* Ga4TiO8 (C2/m), Nb on Ti's site: ML-HSE (remark: further charges may be stable) transition level above valence band (+1/0) 3.5 eV
* Ba2TeF2 (I4/mmm), F on Te's site: ML-HSE (remark: further charges may be stable) transition level above valence band (+1/0) 2.3 eV